Estimates, from a fitted model

Columns: ML-estimated Debye temperature [kelvins]; ML-estimated hardness [GPa]; ML-estimated highest zone-center phonon frequency [wavenumbers]; ML-estimated linear thermal expansion coefficient [×10⁻⁶ K⁻¹]; ML-estimated coefficient of thermal conductivity [W m⁻¹ K⁻¹]
YbBe$_{2}$Sb$_{2}$ = 260, 4.69, 460, 12.4, 5.1
Sm$_{3}$SiNi = 223, 3.87, 250, 12.6, 1.16
ZrNiS$_{3}$ = 320, 3.31, 380, 12.5, 3.00
Ta$_{3}$GeS$_{6}$ = 295, 5.2, 430, 10.8, 5.3
TaPdP$_{5}$ = 420, 9.7, 490, 7.1, 5.3
CaGa2O9PSb = 436, 6.1, 1100, 5.9, 2.20
Pr$_{0.98}$Sb$_{0.7695}$Bi$_{0.0405}$Te$_{1.21}$ = 215, 2.27, 170, 14.7, 8.1
BaGaPd$_{3}$ = 205, 3.34, 220, 14.7, 23.6